# Machine-learning estimates (not first-principles results)

According to ML-r2SCAN+U+rVV10, Na2CrCl4 [P21/c] has a conduction-band effective mass of 8.6 m₀.
At the ML-r2SCAN+rVV10 level, the (011) face of CaYAgSe3 [P21/m] shows a surface energy σ of 0.63 J m⁻².
At the ML-r2SCAN level, As61Sb39 glass (at.%) (remark: a learned potential made the glass) shows a zero-frequency dielectric constant of 29.4.
At the ML-r2SCANh level, C8H10O5 [P21] (remark: without LO-TO splitting) shows a highest Γ-point phonon frequency of 3291 cm⁻¹.